Approximate values from a learned model for materials that may not exist (not simulated directly)

BaBHO2 (P3221)
functional: ML-r²SCAN
hole effective mass: 2.63 m₀

MnS3 (Pnnm), (101) surface
functional: ML-r²SCAN+rVV10
surface formation energy: 0.38 J/m2

Cd0.3125Zn0.6875Se/Al0.625Ga0.375As0.4375Sb0.5625, coherently strained to (001)-oriented GaAs
functional: ML-HSE06 + spin-orbit coupling
remark: this method failed a lab check
conduction band discontinuity ΔE_c (positive if higher in Al0.625Ga0.375As0.4375Sb0.5625): 0.47 eV

CsBF4 (cesium tetrafluoroborate) (Pnma), point defect S_F
functional: ML-r²SCAN with HSE06 band edges
remark: further charges may be stable
transition level ε(+/0) measured from the VBM: 3.74 eV

BaSrGaSbO6 (F-43m)
functional: ML-r²SCAN+rVV10
electron band mass: 0.212 m₀

SrZrO3 (strontium zirconate) (C2/c), (010) surface plane, from the bulk band edges
functional: ML-HSE06
IP: 5.78 eV

glassy tantalum titanium niobium oxide (Ti/(Ta+Ti+Nb) = 0.26, Nb/(Ta+Ti+Nb) = 0.1)
functional: ML-r²SCAN
remark: a learned potential made the glass
static dielectric constant ε_0: 21.8

InP0.0625Sb0.9375/In0.75Al0.25As on InP(001)
functional: ML-HSE06 + spin-orbit coupling
remark: this method failed a lab check
valence band discontinuity ΔE_v (positive if higher in InP0.0625Sb0.9375): 1.18 eV